Machine-learning estimates, not calculations

Q: What does surrogate r2SCAN+rVV10 give for Fm-3m Ni(100) on Cmcm ZrSi2(010)?
A: The W_sep is 5.02 J m⁻².

Task: estimate the surrogate r2SCAN+rVV10 result for YB2(10-11) on top of Na2Se(111) (remark: this method failed a lab check: work of separation).
Answer: W_sep 0.66 J m⁻²

Q: What does surrogate r2SCAN+rVV10 give for SnO(001) on top of InAs(100)?
A: The W_sep is 0.44 J m⁻².

Q: What does surrogate r2SCAN+rVV10 give for SrPd2(110) on top of HoTl(110)?
A: The W_sep is 2.65 J m⁻².

Task: estimate the surrogate r2SCAN+rVV10 result for P63/mmc WSe2(0001) on R-3 NiTiO3(0001).
Answer: W_sep 0.61 J m⁻²

Q: What does surrogate r2SCAN+rVV10 give for Fm-3m Ir2P(111) on Fm-3m Pt(100)?
A: The W_sep is 4.06 J m⁻².

Task: estimate the surrogate r2SCAN+rVV10 result for TbZn(110) on top of Cu(110).
Answer: W_sep 2.92 J m⁻²

Q: What does surrogate r2SCAN+rVV10 give for HfB2(11-20) on top of Mg(10-11)?
A: The W_sep is 3 J m⁻².

Q: What does surrogate r2SCAN+rVV10 give for Ti5Te4(110) on top of FePt(001)?
A: The W_sep is 2.18 J m⁻².

Q: What does surrogate r2SCAN+rVV10 give for Pm-3m TmTl(110) on I-42m Cu2HgGeS4(001) (remark: this method failed a lab check: work of separation)?
A: The W_sep is 2.08 J m⁻².

Task: estimate the surrogate r2SCAN+rVV10 result for Ni(100) on top of AlPO4(0001) (remark: this method failed a lab check: work of separation).
Answer: W_sep 1.57 J m⁻²

Task: estimate the surrogate r2SCAN+rVV10 result for NbIr3(100) on top of MoP(0001).
Answer: W_sep 6.15 J m⁻²

Q: What does surrogate r2SCAN+rVV10 give for P63/mmc Ho(0001) on I41md TaP(101)?
A: The W_sep is 3.95 J m⁻².

Q: What does surrogate r2SCAN+rVV10 give for Cu(100) on top of CaSb2O6(11-20) (remark: this method failed a lab check: work of separation)?
A: The W_sep is 1.82 J m⁻².

Q: What does surrogate r2SCAN+rVV10 give for NbPd3(001) on top of Zr2InN(0001)?
A: The W_sep is 4.79 J m⁻².

Q: What does surrogate r2SCAN+rVV10 give for the tetragonal zirconia-structured HfO2(101)–Bi(0001) interface (remark: this method failed a lab check: a work of adhesion's change between two substrates)?
A: The W_sep is 0.34 J m⁻².

Q: What does surrogate r2SCAN+rVV10 give for Sr(001) on InTaO4(010) (wolframite structure) (remark: this method failed a lab check: a work of adhesion's change between two substrates)?
A: The W_sep is 2.23 J m⁻².

Q: What does surrogate r2SCAN+rVV10 give for Ir(111) on top of KLaS2(10-14) (remark: this method failed a lab check: work of separation)?
A: The W_sep is 1.45 J m⁻².

Q: What does surrogate r2SCAN+rVV10 give for BaO2(001) on top of IrAs3(110)?
A: The W_sep is 0.87 J m⁻².

Q: What does surrogate r2SCAN+rVV10 give for Mo2B(101) on top of Rb2CaH4(001) (remark: this method failed a lab check: work of separation)?
A: The W_sep is 0.92 J m⁻².

Task: estimate the surrogate r2SCAN+rVV10 result for Cu(111) on CaTiO3(100) (orthorhombic perovskite structure) (remark: this method failed a lab check: a work of adhesion's change between two substrates).
Answer: W_sep 0.89 J m⁻²

Q: What does surrogate r2SCAN+rVV10 give for Pm-3m BaMoO3(100) on P4/nmm NdSF(001) (remark: this method failed a lab check: work of separation)?
A: The W_sep is 1.62 J m⁻².

Task: estimate the surrogate r2SCAN+rVV10 result for Fm-3m Mg2Sn(110) on R-3m NaHF2(01-12).
Answer: W_sep 0.7 J m⁻²

Q: What does surrogate r2SCAN+rVV10 give for the Ta2O5(100)–Ca(001) interface (remark: this method failed a lab check: a work of adhesion's change between two substrates)?
A: The W_sep is 1.74 J m⁻².